Estimates for ideal, clean interfaces

ML-r2SCAN+rVV10 gives a Hf2S(10-10)/YOF(0001) stack (remark: this method failed a lab check: work of separation) a work of interfacial separation of 0.75 J/m².

ML-r2SCAN+rVV10 predicts that Cmcm SrSn(111) on Ccce AuSn4(010) has a work of interfacial separation of 1.04 J/m².

ML-r2SCAN+rVV10 predicts that a Nb3Te(110)/tetragonal ZrO2(001) stack (remark: this method failed a lab check: work of separation) has a work of interfacial separation of 2.25 J/m².

ML-r2SCAN+rVV10 gives a ScPd3(110)/TiAl(110) stack a work of interfacial separation of 3.79 J/m².